Approximate values: calculated results with some random noise added.

With the approximate DFT (r2SCAN) functional, the change in the band offsets of Si0.75Ge0.25 relative to Si for O (interstitial) at the boundary between the Si0.75Ge0.25 layer and the underlying Si(001) (at a coverage of 0.84 × 10¹⁴ atoms cm⁻²) (remark: the alloy is an ordered stand-in; a nearly equal site gives another shift) works out to 0.0 eV.
Approximate DFT (r2SCAN) puts the change in the band discontinuities ΔEv and ΔEc (Al0.25Ga0.75N minus GaN) for P incorporated on the N sublattice at the Al0.25Ga0.75N-on-GaN(0001) interface (at a coverage of 0.71 × 10¹⁴ atoms cm⁻²) at about -0.06 eV.
Estimated change in the band discontinuities ΔEv and ΔEc (AlAs minus GaAs) for interstitial Cl at the AlAs/GaAs(001) interface (at a coverage of 1.56 × 10¹⁴ atoms cm⁻²) (approximate hybrid DFT (HSE06)): about 0.1 eV.
Entry for Sb_As or Sb_P at the In0.5Ga0.5P/GaAs(001) interface (at a coverage of 0.78 × 10¹⁴ atoms cm⁻²): approximate DFT (r2SCAN) change in the band discontinuities ΔEv and ΔEc (In0.5Ga0.5P minus GaAs) = 0.0 eV.
For B substituting for Al, Ga or In at the In0.5Al0.5As/In0.5Ga0.5As(001) interface (at a coverage of 0.72 × 10¹⁴ atoms cm⁻²), we find the approximate DFT (r2SCAN) change in the band discontinuities ΔEv and ΔEc (In0.5Al0.5As minus In0.5Ga0.5As) to be 0.01 eV.
For Al_Ga or Al_In at the In0.25Ga0.75As/GaAs(001) interface (at a coverage of 1.56 × 10¹⁴ atoms cm⁻²), approximate hybrid DFT (HSE06) gives the change in the band discontinuities ΔEv and ΔEc (In0.25Ga0.75As minus GaAs) as about 0.0 eV.
